- rhombohedral Zr₂VRu₃ in R3̄m, rhombohedral: ML-r2SCAN cohesive energy 6.31 eV/atom
- triclinic C₂H₅KN₃O₃AsS₂ in P1̄, triclinic: ML-r2SCAN+rVV10 cohesive energy 4.23 eV/atom
- orthorhombic Sc₂S₂FCl in Pmm2, orthorhombic: ML-r2SCAN+rVV10 cohesive energy 5.48 eV/atom
- SnNiInTe3 in C2/m: ML-r2SCAN+rVV10 cohesive energy 3.34 eV/atom
- CePd6O12 in C2/m: ML-r2SCAN cohesive energy 4.23 eV/atom
- monoclinic InAcO₂(OH)₂ in Cm, monoclinic: ML-r2SCAN+rVV10 cohesive energy 5.00 eV/atom
- tetragonal SrPt₂Zn₂ in P4/nmm, tetragonal: ML-r2SCAN cohesive energy 3.96 eV/atom
- Ca2Y2Zr2SO8 in P63/mcm: ML-r2SCAN cohesive energy 6.70 eV/atom
- cubic MnRh₃In₂ in Fd3̄m, cubic: ML-r2SCAN cohesive energy 4.55 eV/atom
- monoclinic Nb₉B₂Mo₈ in P2₁, monoclinic: ML-r2SCAN cohesive energy 6.34 eV/atom
- AgCdInPo3 in Cm: ML-r2SCAN cohesive energy 2.34 eV/atom
- trigonal MgZn₃GePd₅ in P3̄1m, trigonal: ML-r2SCAN cohesive energy 3.57 eV/atom
- orthorhombic Sc₂Pd₈S in Immm, orthorhombic: ML-r2SCAN cohesive energy 4.68 eV/atom
- Hf3GeN in C2/m: ML-r2SCAN cohesive energy 6.69 eV/atom
- cubic ScNi₁₀Pt₅Be₃₂ in F4̄3m, cubic: ML-r2SCAN cohesive energy 4.68 eV/atom
- Sc5Ru6 in Cmmm: ML-r2SCAN cohesive energy 5.68 eV/atom
- monoclinic Au₃N in Cm, monoclinic: ML-r2SCAN+rVV10 cohesive energy 3.75 eV/atom
- rhombohedral SiBi₂Te₄ in R3̄m, rhombohedral: ML-r2SCAN+rVV10 cohesive energy 2.93 eV/atom
- Mo4Al3Mn in P4/mmm: ML-r2SCAN cohesive energy 4.75 eV/atom
- orthorhombic Na₃LiSn₂H in Cmmm, orthorhombic: ML-r2SCAN cohesive energy 2.22 eV/atom
- Cd2SiTe4 in Pm-3n: ML-r2SCAN+rVV10 cohesive energy 2.72 eV/atom
- tetragonal WLaRuGa in P4mm, tetragonal: ML-r2SCAN cohesive energy 5.55 eV/atom
- monoclinic Ba₄SrCa₃Se₈ in C2/m, monoclinic: ML-r2SCAN+rVV10 cohesive energy 4.81 eV/atom
- orthorhombic KY₂CuS₄ in Cmcm, orthorhombic: ML-r2SCAN cohesive energy 5.02 eV/atom
- orthorhombic Na₈InSb₁₂Pt₃ in Amm2, orthorhombic: ML-r2SCAN cohesive energy 2.85 eV/atom
- orthorhombic Ba₁₆Al₈Sn₂₁Pd₃ in Cmcm, orthorhombic: ML-r2SCAN cohesive energy 3.65 eV/atom
- cubic Al₄SiN₃ in Pm3̄m, cubic: ML-r2SCAN cohesive energy 4.91 eV/atom
- tetragonal S₃Rh₇Zn₂ in P4₁2₁2, tetragonal: ML-r2SCAN cohesive energy 4.51 eV/atom
- trigonal LiNbF₆ in P3̄1c, trigonal: ML-r2SCAN cohesive energy 5.05 eV/atom
- monoclinic Li₃Mg₅ScInPt₂ in Cm, monoclinic: ML-r2SCAN cohesive energy 3.07 eV/atom
- Ca2Ti(CN2)N2 in P63/mmc: ML-r2SCAN+rVV10 cohesive energy 5.83 eV/atom
- La2TiO5 in P21/c: ML-r2SCAN cohesive energy 6.98 eV/atom